Machine-learning estimates for materials that may not exist (not calculations)

ML-r2SCAN predicts that CaLa2SnO6 (R3) has a predicted volume deformation potential of the minimum direct band gap of -6.69 eV. ML-r2SCAN gives titanium niobium phosphate (R3c) a predicted volume deformation potential of the minimum direct band gap of -3.52 eV. ML-r2SCAN+rVV10 gives PHSF2 (P21/c) a predicted volume deformation potential of the minimum direct band gap of 1.23 eV. ML-r2SCAN gives Cs2Hf(H2O2)(CP)4 (C2/c) a predicted volume deformation potential of the minimum direct band gap of 1.09 eV. ML-r2SCAN predicts that BaPd6O13 (P-1) has a predicted volume deformation potential of the minimum direct band gap of -0.87 eV. ML-r2SCAN gives AgYTiS4 (Cm) a predicted volume deformation potential of the minimum direct band gap of 2.42 eV. ML-r2SCAN predicts that ZnMgF4 (P-1) has a predicted volume deformation potential of the minimum direct band gap of -2.90 eV. ML-r2SCAN predicts that ordered BaGa2Si0.5Ge0.5O6 (C2/c) has a predicted volume deformation potential of the minimum direct band gap of -4.09 eV. ML-r2SCAN+U+rVV10 predicts that Na3Li5MnNi2Br14 (P21/c) has a predicted volume deformation potential of the minimum direct band gap of 0.64 eV. ML-r2SCAN predicts that Eu(BF4)2 (C2/m) has a predicted volume deformation potential of the minimum direct band gap of -0.65 eV. ML-r2SCAN gives HgSnF4 (P1) a predicted volume deformation potential of the minimum direct band gap of 3.16 eV.